# Neural-network predictions for materials that may not exist (not calculations)

When a PtTe contact to monolayer PtS₂ is calculated with ML-r2SCAN+rVV10, the rigid work of separation is 0.34 J/m². When a Ru(112̄0) contact to monolayer InSe is calculated with ML-r2SCAN+rVV10, the rigid work of separation is 4.27 J/m².